Surrogate-model predictions

surrogate r2SCAN+rVV10 gives LaGaO3(100) (Pnma) with a MgAu(110) (Pm-3m) overlayer (remark: this method failed a lab check: work of separation) a work of separation of 1.5 J/m².

surrogate r2SCAN+rVV10 gives Fe(100) (Im-3m) with a VH2(111) (Fm-3m) overlayer a work of separation of 3.7 J/m².

surrogate r2SCAN+rVV10 predicts that Ti2InN(0001) (P6_3/mmc) with an IrO2(100) (P4_2/mnm) overlayer has a work of separation of 6.4 J/m².

surrogate r2SCAN+rVV10 gives PbBr2(001) (Pnma) with a MoTe2(0001) (P6_3/mmc) overlayer a work of separation of 0.2 J/m².

surrogate r2SCAN+rVV10 predicts that TmTl(110) (Pm-3m) with a Cu3Sn(100) (Pmmn) overlayer has a work of separation of 2.1 J/m².

surrogate r2SCAN+rVV10 gives Be(0001) (P6_3/mmc) with an Os(10-11) (P6_3/mmc) overlayer a work of separation of 4.9 J/m².

surrogate r2SCAN+rVV10 gives CoF2(101) (P4_2/mnm) with a MgI2(0001) (P-3m1) overlayer a work of separation of 0.3 J/m².

surrogate r2SCAN+rVV10 gives Ti3Se4(10-10) (P6_3/m) with a FePt(100) (P4/mmm) overlayer a work of separation of 2.7 J/m².